ML-r²SCAN predicts that the calcium titanium cobalt carbide Ca₃Ti₆Co₃C₁₀ (Cm) has a shear elastic modulus of 84 GPa. ML-r²SCAN gives AcDy₆AlNi₂S₁₄ (P6₃) a shear elastic modulus of 36.1 GPa. ML-HSE06 predicts that Na2UPuN4 (P2/m) has a predicted bandgap of 1.79 eV. ML-HSE06 predicts that the indium bismuth antimonide In₁₄BiSb (Amm2) has a predicted bandgap of 0.00 eV. ML-HSE06 predicts that K₆Al₄ZnSi₁₂Ge₁₈ (P2₁) has a predicted bandgap of 1.01 eV. ML-r²SCAN predicts that RhTe2 on Si(111), with segregated Ca has an interfacial energy of -0.15 J/m^2. ML-r2SCAN with HSE06 band edges gives a Feᵢ center in iron trifluoride (Cmcm) (growth conditions most conducive to defect formation) (remark: further charges may be stable) a defect formation energy at mid-gap of -1.00 eV. ML-r²SCAN gives a (112̄0) slab of ThPtIn intermetallic (P6̄2m) a surface energy γ of 1.36 J/m^2. ML-HSE06+D3 gives Al₂SiSe (I4̄2d) an optical dielectric constant of 8.6. ML-r2SCAN+rVV10 with HSE06 band edges predicts that monolayer BiOI on NbN(100) (remark: this method failed a lab check) has an n-type SBH of -0.77 eV. an ML model of a dielectric-dependent hybrid with spin–orbit coupling predicts that the junction between LaScO₃ and La₀.₅Bi₀.₅Al₀.₂₅Sc₀.₇₅O₃ on a (001) K₀.₅Na₀.₅NbO₃ substrate (remark: this method failed a lab check) has a CBM of La₀.₅Bi₀.₅Al₀.₂₅Sc₀.₇₅O₃ relative to LaScO₃ of -1.66 eV. ML-r²SCAN predicts that a (100) slab of lead niobium oxide PbNbO₃ (Pnma) has a vacuum work function of 3.45 eV.